Compound  Symmetry  Theory  Ionization energy [eV]
SiC$_{6}$N$_{4}$H$_{8}$F$_{6}$(0 1 1) slab  Cmmm  ML-r²SCAN+rVV10  6.91